Machine-learning estimates for possibly hypothetical materials (not first-principles results):

Q: What does ML-DFT (r2SCAN) give for YSi<sub>2</sub>N<sub>3</sub> [C2/m, No. 12]?
A: The gap to the next-higher conduction band is 0.56 eV.

Task: estimate the ML-r²SCAN+rVV10 result for BaCa3I2Br6 [P4/mbm].
Answer: gap to the next-higher conduction band 0.08 eV

Q: What does ML-DFT (r2SCAN) give for FrSc<sub>2</sub>F<sub>7</sub> [P2/m, No. 10]?
A: The gap to the next-higher conduction band is 0.09 eV.

Task: estimate the ML-r²SCAN+rVV10 result for TlHg<sub>2</sub>GaCl<sub>4</sub> [P1, No. 1].
Answer: gap to the next-higher conduction band 0.74 eV

Task: estimate the ML-r²SCAN+rVV10 result for Cs2TlGdBr6 [R3].
Answer: gap to the next-higher conduction band 0.03 eV

Q: What does ML-r²SCAN+rVV10 give for C<sub>11</sub>H<sub>12</sub>ClNO<sub>3</sub> [P-1, No. 2]?
A: The gap to the next-higher conduction band is 0.09 eV.

Q: What does ML-DFT (r2SCAN) give for Ba<sub>6</sub>Mg<sub>4</sub>Ta<sub>3</sub>Nb<sub>2</sub>Ga<sub>5</sub>O<sub>30</sub> [P-1, No. 2]?
A: The gap to the next-higher conduction band is 0.06 eV.

Q: What does ML-DFT (r2SCAN) give for Ga<sub>2</sub>S<sub>3</sub> [C2/m, No. 12]?
A: The gap to the next-higher conduction band is 0.43 eV.

Q: What does ML-DFT (r2SCAN) give for KCuPaS3 [Cmcm]?
A: The gap to the next-higher conduction band is 0.00 eV.

Task: estimate the ML-DFT (r2SCAN) result for ordered ZnGeAs<sub>1.5</sub>P<sub>0.5</sub> [C2, No. 5].
Answer: gap to the next-higher conduction band 0.32 eV

Task: estimate the ML-r²SCAN+rVV10 result for C15H16N2O5S [P-1].
Answer: gap to the next-higher conduction band 0.13 eV

Q: What does ML-DFT (r2SCAN) give for Mg<sub>8</sub>VO<sub>9</sub> [P-31m, No. 162]?
A: The gap to the next-higher conduction band is 1.95 eV.

Q: What does ML-r²SCAN+rVV10 give for In<sub>3</sub>LaS<sub>6</sub> [P2<sub>1</sub>/m, No. 11]?
A: The gap to the next-higher conduction band is 0.50 eV.

Task: estimate the ML-r²SCAN+rVV10 result for Ba<sub>2</sub>CdCa<sub>3</sub>Te<sub>6</sub> [R3m, No. 160].
Answer: gap to the next-higher conduction band 0.56 eV

Q: What does ML-r²SCAN+rVV10 give for C2H7N4SBr [P-1]?
A: The gap to the next-higher conduction band is 0.08 eV.

Q: What does ML-r²SCAN+rVV10 give for Cs<sub>5</sub>PaO<sub>5</sub> [P3, No. 143]?
A: The gap to the next-higher conduction band is 0.83 eV.